Surrogate-model predictions

* GaSb (space group F-43m), S migration by the interstitial mechanism, zinc-blende, charge +2: ML-estimated DFT (r2SCAN) migration barrier 0.93 eV
* β-silicon nitride, Sn-Mg pair (Sn_Si–Mg_Si): surrogate hybrid DFT (HSE06) (remark: shallow levels aren't counted) (+1/0) level relative to the valence band maximum 0.07 eV
* ZB gallium arsenide, Sc-Mg pair (Sc_Ga–Mg_Ga): ML-estimated hybrid DFT (HSE06) pair binding energy (> 0 is attractive) for neutral pair from neutral constituents 0 eV
* hexagonal La2O3 (space group P-3m1), Fe on La's site next to Re on La's site: estimated hybrid DFT (HSE06) pair binding energy (> 0 is attractive) for Fe_La^-1 + Re_La^-1 -> (Fe_La–Re_La)^-2 0.58 eV
* wurtzite zinc oxide, migration of the vanadium interstitial, charge state +1: surrogate DFT (r2SCAN) migration barrier 1.06 eV
* zinc telluride (ZnTe) (space group F-43m), Mg-C pair (Mg_Zn–C_Te): ML-hybrid DFT (HSE06) pair binding energy (> 0 is attractive) for C_Te^-2 + Mg_Zn^0 -> (C_Te–Mg_Zn)^-2 0.29 eV
* monoclinic zirconium dioxide (space group P21/c), Cr-Mg pair (Cr_i–Mg_Zr): estimated hybrid DFT (HSE06) pair binding energy (> 0 is attractive) for Mg_Zr^-2 + Cr_i^0 -> (Mg_Zr–Cr_i)^-2 0.58 eV
* silicon-I, Na-H pair (Na_i–H_i): ML-predicted hybrid DFT (HSE06) pair binding energy (> 0 is attractive) for EF = Ev + Eg/2 0.55 eV